Formula & Symmetry & Method & Intensity reflection coefficient at 550 nm [%] \\
\hline
ErNi7As7Pt10 & Cm, no. 8 & ML-r²SCAN & 51.0 \\
Ag3MgPt3 & Cmmm, no. 65 & ML-r²SCAN & 57.7 \\
LaRhSn & P63/mmc & ML-r²SCAN & 48.1 \\
Sc3Ni7Bi4 & C2/m, no. 12 & ML-r²SCAN & 50.0 \\
La2FeSiGe & Cm, no. 8 & ML-r²SCAN & 46.5 \\
LaYCr2Ge2 & P-3m1, no. 164 & ML-r²SCAN & 44.0 \\
SrNbSn & P4/nmm, no. 129 & ML-r²SCAN & 46.3 \\
ZrWNi6 & P-6m2 & ML-r²SCAN & 61.5 \\
W2B3 & Cmcm & ML-r²SCAN & 65.1 \\
Sc3Au4Ge2 & P-62m, no. 189 & ML-r²SCAN & 49.6 \\
Dy7Hf7V3Si7C10 & P4/nmm, no. 129 & ML-r²SCAN & 45.8 \\
Hf3Mg7Zr6 & I4/mmm, no. 139 & ML-r²SCAN & 61.4 \\